Machine-learning estimates, not calculations

Formula & Theory & Remark & Result \\
\hline
Sc (0001) in contact with Mo-ended Mo$_3$Si (001) (A15 type) & estimated r²SCAN+rVV10 & this method has passed no lab check, and failed one on pairs that react & ideal work of separation (W$_{sep}$) 3.56 J m⁻² \\
orthorhombic PtSi (011) on an orthorhombic InGaN$_2$ (110) [wurtzite (10-10)] substrate & estimated r²SCAN+rVV10 & this method failed a lab check: work of separation & separation work 3.14 J m⁻² \\
cubic Mo (100) on a tetragonal MgF$_2$ (100) substrate & estimated r²SCAN+rVV10 & this method failed a lab check: work of separation & separation work 0.75 J m⁻² \\
Fd-3m ZrW2(111) on Fm-3m Li2Te(111) & estimated r²SCAN+rVV10 & this method failed a lab check: work of separation & separation work 1.39 J m⁻² \\
cubic Mo$_3$Si (100) on a cubic V$_3$Sb (100) substrate & estimated r²SCAN+rVV10 & - & separation work 5.07 J m⁻² \\
trigonal Tm$_2$O$_2$S (0001) on an orthorhombic LaGaO$_3$ (110) substrate & estimated r²SCAN+rVV10 & - & separation work 1.05 J m⁻² \\
cubic YB$_{12}$ (111) on a rhombohedral Pt$_2$Te$_3$ (0001) substrate & estimated r²SCAN+rVV10 & - & separation work 1.03 J m⁻² \\
Be (0001) in contact with MoO$_2$ (100) (tugarinovite type) & estimated r²SCAN+rVV10 & this method has passed no lab check, and failed one on pairs that react & ideal work of separation (W$_{sep}$) 1.99 J m⁻² \\
monoclinic Te$_2$O$_5$ (001) on a rhombohedral GeTe (11-20) substrate & estimated r²SCAN+rVV10 & - & separation work 0.67 J m⁻² \\
rhombohedral Bi$_2$GeTe$_4$ (0001) on an orthorhombic CaPtO$_3$ (010) substrate & estimated r²SCAN+rVV10 & - & separation work 0.79 J m⁻² \\
I41/amd Mg2NF(100) on P4mm PbTiO3(100) & estimated r²SCAN+rVV10 & - & separation work 1.69 J m⁻² \\
Pm-3m ScPt3(111) on R-3m B13C2(0001) & estimated r²SCAN+rVV10 & - & separation work 4.77 J m⁻² \\